Estimated by a model fitted to DFT

According to estimated r2SCAN+rVV10, Cd(0001) on AlF3(10−10) (remark: this method failed a lab check: a work of adhesion's change between two substrates) has a W_sep of 0.2 J m⁻².